| compound | theory | remark | work of separation [J/m²] |
|---|---|---|---|
| P4/nmm CaHI(001) on R-3m Al4C3(0001) | ML-r2SCAN+rVV10 | this method failed a lab check | 0.26 |
| Ibam Ba2ZnBi2(011) on I41/amd LuPO4(110) | ML-r2SCAN+rVV10 | this method failed a lab check | 0.61 |
| NiWO4(120) grown on WS2(0001) | ML-r2SCAN+rVV10 | this method failed a lab check | 0.34 |
| Rb2Se(110) grown on LaRh(010) | ML-r2SCAN+rVV10 | this method failed a lab check | 0.64 |
| Sb2S3(101) grown on YSb(100) | ML-r2SCAN+rVV10 | this method failed a lab check | 0.53 |
| SiTe2(01-11) grown on Ti2GaC(0001) | ML-r2SCAN+rVV10 | this method failed a lab check | 3.50 |
| cubic GeTe(100) grown on TiSi(001) | ML-r2SCAN+rVV10 | this method failed a lab check | 1.53 |
| Tm(10-10) grown on hexagonal MoTe2(0001) | ML-r2SCAN+rVV10 | this method failed a lab check | 1.26 |
| I4/mmm ZrH2(101) on Cmcm Nb2B3(010) | ML-r2SCAN+rVV10 | this method failed a lab check | 3.26 |
| Ti3Al(10-10) grown on LiO(10-12) | ML-r2SCAN+rVV10 | this method failed a lab check | 6.96 |
| Ag2ZnSnS4(103) grown on KF(100) | ML-r2SCAN+rVV10 | this method failed a lab check | 0.32 |
| SrO(100) grown on trigonal SiO2(01-11) | ML-r2SCAN+rVV10 | this method failed a lab check | 1.88 |
| TiAl(110) grown on Mo2B(001) | ML-r2SCAN+rVV10 | this method failed a lab check | 4.73 |
| Au(111) grown on Sr2NI(0001) | ML-r2SCAN+rVV10 | this method failed a lab check | 0.44 |
| P63/mmc C(0001) on Fddd BaAu2P4(001) | ML-r2SCAN+rVV10 | this method failed a lab check | 0.28 |
| InGaP2(100) [zincblende (110)] grown on ZnTiO3(0001) | ML-r2SCAN+rVV10 | this method failed a lab check | 0.78 |